Neural-network predictions (not calculations):

ML-r2SCAN run on Ca2AuO2Cl (space group P-3m1), at 300 K finished: isotopically pure lattice thermal conductivity = 5.4 W/(m K)
ML-r2SCAN with HSE06's shift run on amorphous Zr77Sr23 oxide (remark: a learned potential made the glass; this method failed a lab check) finished: estimated Tauc gap = 5.23 eV
ML-r2SCAN run on orthorhombic Hg₂Cd₆ZnTe₃Se₆ (space group Imm2, No. 44) finished: formation energy = -0.59 eV/atom
ML-r2SCAN run on rhombohedral Ti₆B (space group R3̄, No. 148), (21̄1̄3) surface finished: surface energy = 2.16 J/m2
ML-PBEsol run on hexagonal TiAl₁₂ (space group P6₃/m, No. 176) finished: resistivity at 300 K = 16.2 μΩ cm
ML-r2SCAN+rVV10 run on Nb₂Se₃(101̄) (P2₁/m) on top of Ag₂BaSnSe₄(010) (I222) (remark: this method failed a lab check) finished: work of separation = 0.33 J/m²
ML-r2SCAN run on tetragonal Ta₂₁Cr₃CoPd₁₃ (space group P4/mmm, No. 123) finished: formation energy = -0.21 eV/atom
ML-r2SCAN+rVV10 run on a-Ge–Sb–Te–S (8 at.% Ge, 46 at.% Sb, 29 at.% Te and 17 at.% S) (remark: a learned potential made the glass) finished: density = 5.44 g/cm³
ML-DD-RSH-CAM run on monoclinic zinc pyroarsenate (space group C2/c, No. 15), C incorporated on the As sublattice (remark: further charges may be stable) finished: transition level above valence band (0/-1) = 3.02 eV
ML-r2SCAN run on Gd3GaTe2O12 (space group C2/c) finished: mean lattice thermal conductivity with one isotope of each element at 300 K by the Boltzmann equation in r2SCAN = 5.0 W/(m K)
ML-HSE06 on a learned potential's paths run on tetragonal lanthanum(III) oxide (space group P4̄c2, No. 116), La vacancy (V_La) diffusion, ion charge: 3, path: the easiest finished: migration barrier = 1.71 eV
ML-r2SCAN run on a-Al-Si-O-N (cation ratio Al:Si = 55:45, N/(N+O) = 0.35) (remark: a learned potential made the glass) finished: estimated gap with tail states = 3.40 eV